* Pd(111) (Fm$\bar{3}$m)/Ca$_{3}$BN$_{3}$(110) (P4/mmm) interface: ML-r²SCAN+rVV10 interface dipole 2.79 eV
* TiFe$_{4}$Cu [F$\bar{4}$3m]: ML-r2SCAN reflectance dip wavelength 424 nm
* Mg3ZnSe4 [Pmn21], at 300 K: ML-r²SCAN+rVV10 lattice thermal conductivity at a grain size of 100 nm 5.5 W m⁻¹ K⁻¹
* Y$_{6}$RuMg$_{2}$ [P$\bar{6}$2m]: ML-r2SCAN ρλ along the worst axis 39.9 ×10⁻¹⁶ Ω m²